Machine-learning estimates, not calculations

ML-r2SCAN run on 4H-SiC, Li(Si) diffusing via V(Si), q = -3 finished: migration energy = 3.34 eV
ML-predicted r2SCAN run on θ-Al2O3, C_int in charge state 0 finished: rate-limiting migration barrier = 1.52 eV
surrogate r2SCAN run on rhombohedral LiTaO3, W on interstitial sites, q = +2 finished: migration barrier = 2.3 eV
ML-estimated r2SCAN run on TiO2, Te on O moving with a neighbouring V_O, q = 0, rutile finished: migration barrier = 2.65 eV
ML-r2SCAN run on CdTe (F-43m), Pt(i) in the +2 charge state, zinc-blende finished: hopping barrier for long-range diffusion = 0.83 eV